Read every value below as a machine-learned estimate of what the stated method would give, not as a calculation or measurement. Some random noise has been added.

For In(101) on Hf-terminated SrHfO3(101) with fluorine at 1/4 monolayer coverage between them (remark: not checked against measurements), the relaxed separation energy per unit area expected from ML-r2SCAN is 0.80 J/m2.
Based on ML-r2SCAN+rVV10, the work of separation after relaxation for Ni(001) in contact with PtCoO2(01-12) across an interface containing 9.4 chlorine atoms per square nanometre (remark: this method has passed no lab check, and failed one on pairs that react) is estimated at 0.64 J/m2.
Result for the interface between RuAl(110) and MoB2(10-14) containing 1.3e15 titanium atoms per square centimetre (remark: this method has passed no lab check, and failed one on pairs that react), ML-r2SCAN+rVV10 level, relaxed separation work (lower of the values for leaving the impurity on the film or on the substrate): 4.9 J/m2.
For a system consisting of a layer of Y(0001) on a substrate of ε-TaN-structured TaN(10-11) with fluorine impurities at 5.0e14 cm⁻² sandwiched between them (remark: this method has passed no lab check, and failed one on pairs that react), the ML-r2SCAN+rVV10 interfacial work of separation is about 2.6 J/m2.
If ML-r2SCAN+rVV10 is used for the CoAl(110)-on-C54-structured TiSi2(111) interface carrying 3.3 boron atoms per square nanometre (remark: this method has passed no lab check, and failed one on pairs that react), the resulting separation energy per unit area (after relaxation, impurity kept on the side that minimizes the energy) is 3.15 J/m2.
Question: For CuAu(101) on Cu2O(111) with zirconium impurities at 1.2e15 cm⁻² where the two meet (remark: this method failed a lab check: a work of adhesion's change between two substrates), what is the film-substrate work of separation (including relaxation, with the impurity remaining on the surface where it is more stable) in ML-r2SCAN+rVV10? Answer: 2.4 J/m2.
If ML-r2SCAN+rVV10 is used for the Ag(001)/SrMoO3(110) stack with an amount of hydrogen equivalent to 0.88 ML between the layers (remark: this method has passed no lab check, and failed one on pairs that react), the resulting film-substrate work of separation (including relaxation, with the impurity remaining on the surface where it is more stable) is 0.76 J/m2.
Going by ML-r2SCAN+rVV10, the relaxed work of adhesion for Cr(110) in contact with TaN-terminated ε-TaN-structured TaN(11-21) across an interface containing fluorine impurities at 7.1e14 cm⁻² (remark: this method has passed no lab check, and failed one on pairs that react) should be 1.7 J/m2.
Next is the Ag(111)/Zr-terminated ZrB2(0001) interface with 1.2e15 hydrogen atoms per square centimetre (remark: this method has passed no lab check, and failed one on pairs that react), where ML-r2SCAN+rVV10 puts the work of separation (relaxed separated slabs minus the joined interface, per unit area, with the impurity on its preferred side) at 1.60 J/m2.
What does ML-r2SCAN+rVV10 give for the work of adhesion (energy per area to part the interface into relaxed surfaces, leaving the impurity where the energy is lower) of a film of Ir(111) on ZnGa2O4(001) with an amount of carbon equivalent to 0.38 ML at the interface (remark: this method failed a lab check: a work of adhesion's change between two substrates)? 1.04 J/m2.
For the work of separation of Cu(111) bonded to B-terminated ZrB2(0001) with 3.3e14 oxygen atoms per square centimetre in between (remark: not checked against measurements), ML-r2SCAN yields 2.3 J/m2.
